# Values estimated by a neural network for materials that may not exist (not simulated directly)

CrZr4O8 (P2_12_12), (011) facet by ML-r2SCAN meta-GGA -> E_surf 1.22 J m⁻²
La3C2Br3 (C222_1), (130) facet by ML-r2SCAN+rVV10 -> E_surf 0.49 J m⁻²
TiCrSi (Cmcm), (131) facet by ML-r2SCAN meta-GGA -> E_surf 2.15 J m⁻²
Mg2FeTaO6 (P2_1/c), (10-1) facet by ML-r2SCAN meta-GGA -> E_surf 1.34 J m⁻²
Ag2InAlTe4 (I-4), (110) facet by ML-r2SCAN+rVV10 -> E_surf 0.47 J m⁻²
Y2HgO4 (C2/m), (001) facet by ML-r2SCAN meta-GGA -> E_surf 0.68 J m⁻²
Ti2Fe12P7 (P-6), (0001) surface by ML-r2SCAN+D4 -> E_surf 2.22 J m⁻²
SrDyGaS4 (P21/m), (011) surface by ML-r2SCAN+rVV10 -> E_surf 0.60 J m⁻²
Fr3Ni2F7 (I4/mmm), (110) facet by ML-r2SCAN meta-GGA -> E_surf 0.31 J m⁻²
CaTi2Rh3 (P4/mmm), (001) facet by ML-r2SCAN meta-GGA -> E_surf 1.01 J m⁻²
Cs3PS4 (Pnma), (111) surface by ML-r2SCAN+rVV10 -> E_surf 0.29 J m⁻²
HfW2Ga (P42/mmc), (100) surface by ML-DFT (PBEsol) -> E_surf 2.38 J m⁻²
HgHfF6 (R-3), (0001) facet by ML-r2SCAN meta-GGA -> E_surf 0.31 J m⁻²
SrRh2Ga3 (Cmcm), (110) facet by ML-r2SCAN meta-GGA -> E_surf 1.13 J m⁻²
Ba5BiAs2 (I4/mcm), (102) facet by ML-r2SCAN meta-GGA -> E_surf 0.48 J m⁻²
SrZnAl3 (Imm2), (130) facet by ML-r2SCAN meta-GGA -> E_surf 0.97 J m⁻²
CaBeO2 (P212121), (110) surface by ML-r2SCAN meta-GGA -> E_surf 1.04 J m⁻²
Nb6Cl13F (C222_1), (011) facet by ML-r2SCAN+rVV10 -> E_surf 0.24 J m⁻²
Sc2Se2Te (C2/m), (131) facet by ML-r2SCAN meta-GGA -> E_surf 0.40 J m⁻²
TlScW2O8 (C2/c), (001) facet by ML-r2SCAN meta-GGA -> E_surf 0.55 J m⁻²
Mo3Mn (Pm-3n), (210) facet by ML-DFT (PBEsol) -> E_surf 3.29 J m⁻²
Er4Ge3O12 (P-1), (02-1) facet by ML-r2SCAN meta-GGA -> E_surf 1.11 J m⁻²
LaHfCuAs3 (P21/m), (001) surface by ML-r2SCAN meta-GGA -> E_surf 0.79 J m⁻²
Ac2TiSe5 (Ia-3), (111) facet by ML-r2SCAN meta-GGA -> E_surf 0.47 J m⁻²